Ag4Bi2O5 (Pnna) by ML-r²SCAN => mean electron mass 1.3 electron masses
BaBi2O4 (R-3m) by ML-r2SCAN+rVV10 => mean electron mass 1.1 electron masses
Sr4SiN4 (P2_1/c) by ML-r²SCAN => mean electron mass 0.4 electron masses
KNaMgBr4 (P2_1/m) by ML-r2SCAN+U+rVV10 => mean electron mass 0.4 electron masses
Ca4Y2Fe2O11 (Pmc2_1) by ML-r2SCAN+U => mean electron mass 2.6 electron masses
La5P3Se3 (Pmm2) by ML-HSE06 with spin-orbit coupling where it matters, over all directions => mean electron mass 0.4 electron masses
NaAs2S4 (P-1) by ML-r2SCAN+rVV10 => mean electron mass 0.7 electron masses
Ba5In4Te4S7 (Imm2) by ML-r2SCAN+rVV10 => mean electron mass 0.3 electron masses
potassium tetrachromate (P2_1/c) by ML-r²SCAN => mean electron mass 19 electron masses
KTlSr2Cl6 (R3) by ML-r2SCAN+rVV10 => mean electron mass 1.3 electron masses
Y3Ti3V9Hg6O40 (P63) by ML-r2SCAN+U => mean electron mass 4 electron masses
Li2AgRhF8 (Cmmm) by ML-r²SCAN => mean electron mass 12 electron masses
KCuHfTeSe2 (Cmcm) by ML-r2SCAN+rVV10 => mean electron mass 0.6 electron masses
KSrSbO4·8H2O (I4_1md) by ML-r²SCAN => mean electron mass 0.5 electron masses
NiMn4O5 (Pa-3) by ML-r2SCAN+U => mean electron mass 0.4 electron masses
Ca2CrH3 (P-1) by ML-r²SCAN => mean electron mass 1.1 electron masses